These calculated values have been blurred a little, so none is exact

A complex of a Lu_Hf substitution and Ta on the Hf site in baddeleyite-type HfO2 was studied in approximate HSE06, where its complex binding energy for total charge -1 equals 0.3 eV. Within approximate HSE06, a complex of substitutional oxygen on the carbon sublattice and interstitial fluorine in 4H-SiC (P63mc) is found to have a binding energy (positive if they attract) (O_C(+1) + F_i(-1) → O_C–F_i(0)) of 2.21 eV. Within approximate HSE06, the La_Zr-Sc_Hf pair in Hf0.5Zr0.5O2 in hafnia's polar orthorhombic form, with Hf and Zr in alternate (001) planes (remark: the host may rearrange around La_Zr–Sc_Hf(+1); the host may rearrange around La_Zr(+1)) is found to have a binding energy (positive if they attract) (La_Zr(+1) + Sc_Hf(0) → La_Zr–Sc_Hf(+1)) of 1.4 eV. C on the O site paired with an extra, interstitial Li atom in β-Ga2O3 was studied in approximate HSE06 (remark: C_O–Li_i(+5) may not be converged; the host may rearrange around C_O–Li_i(+5)), where its binding energy (positive if they attract) (C_O(+4) + Li_i(+1) → C_O–Li_i(+5)) equals -1.83 eV. Within approximate HSE06, Zn occupying one Si site directly beside Si at an interstitial site in silicon (remark: Zn_Si–Si_i(0) has rearranged away from the named sites) is found to have a binding energy with pair and constituents neutral of 3.85 eV. A P_Ge substitution beside P replacing a Ge atom in zinc-blende SiGe (an ordered alloy) was studied in approximate HSE06 (remark: P_Ge–P_Ge can rearrange into a lower defect), where its binding energy for E_F pinned at mid-gap equals -0.38 eV. An interstitial H atom next to F at a site normally held by O in alpha-Al2O3 (R-3c) was studied in approximate HSE06, where its binding energy (attraction positive) for F_O(-1) + H_i(-1) → F_O–H_i(-2) equals 0.98 eV. Within approximate HSE06, a complex of an Al atom occupying a Si site and a H interstitial in low quartz (SiO2) (remark: Al_Si–H_i(-2) is lower with its parts further apart) is found to have a defect-pair binding energy for Al_Si(-1) + H_i(-1) → Al_Si–H_i(-2) of -1.25 eV.